Properties predicted by machine learning for materials that may not exist (not calculations)

[ML-r²SCAN+rVV10] melt-quenched amorphous Si0.9Hf0.1O0.781N0.813 (remark: a learned potential made the glass): density = 3.46 g/cm³
[ML-r²SCAN+rVV10] melt-quenched amorphous 85.7ZnO–14.3Y2O3 (mol%) (remark: a learned potential made the glass): density = 5.44 g/cm³